Approximate values from a learned model for materials that may not exist (not first-principles results):

When triclinic W₂Cr₄Se₅S₅ (P1̄) is calculated with ML-HSE06, the predicted bandgap is 0.45 eV. When Ta–Hf–Sc–O glass (14.4 at.% Ta, 10.9 at.% Hf, 6.7 at.% Sc and 67.9 at.% O) is calculated with ML-r2SCAN (remark: a learned potential made the glass), the εs is 19.1. When bilayer GeSb2Te4 is calculated with ML-r²SCAN+rVV10 (remark: this method failed a lab check), the work of separation is 0.328 J m⁻². When a (107)-oriented surface of tetragonal Mo₉S₂ (I4/mmm) is calculated with ML-r2SCAN, the *OH adsorption energy ΔE from r2SCAN is -1.50 eV. When trigonal NbBaSbO₆ (P3̄1c) is calculated with ML-r2SCAN, the CBM effective mass is 0.95 m_e. When the orthorhombic OsAs₂(010)/ferroelectric orthorhombic HfO₂(110) heterointerface is calculated with ML-r²SCAN+rVV10 with HSE06 band edges, the VBO (film − the substrate) is 2.68 eV. When hexagonal WC(101̄0) on a cubic InP(100) substrate, fit 2 is calculated with ML-r²SCAN+rVV10 (remark: this method failed a lab check), the work of separation is 2.32 J m⁻². We ran ML-r²SCAN+rVV10 on tetragonal H₃₂C₃₅S₃N₈ (P4̄) and found that its CBM effective mass is 8.8 m_e. We ran ML-r2SCAN on rhombohedral Au₁₇Ta₂ (R3̄m) and found that its predicted bandgap is 0.00 eV. When Zn0.0625Cd0.9375Te/Zn0.125Mg0.875S0.0625Te0.9375 on CdTe(001) is calculated with ML-HSE06 + spin-orbit coupling (remark: this method failed a lab check), the CBO (second layer − the first layer) is 0.80 eV. When orthorhombic Nb₄Sr₂NaBa₃B₉O₂₉ (Immm) is calculated with ML-r2SCAN, the electronic part of the relative permittivity (εel) is 3.46. When monoclinic Cr₂ScYSi₂C (Cm) is calculated with ML-r2SCAN, the heat of formation is -0.56 eV per atom. We ran an ML model of the study of adsorption in HSE06+D4 (starting from r²SCAN's structures) on a (112̄1)-oriented surface of hexagonal ZnNiLa (P6̄2m) and found that its E_ads of COOH (HSE06+D4) is -2.29 eV. We ran ML-r2SCAN on Ca3Mg2Si2 (Pbcm) and found that its plasma frequency is 1.57 eV. When N on O's site in YTaO4 (P2/c) (in the growth that favours it most) is calculated with ML-r²SCAN with HSE06 band edges (remark: further charges may be stable), the midgap formation energy is 1.37 eV. When GaAs/GaAs0.8125Sb0.1875 on InP(001) is calculated with ML-HSE06 + spin-orbit coupling (remark: this method failed a lab check), the VBO (first layer − the second layer) is -0.11 eV.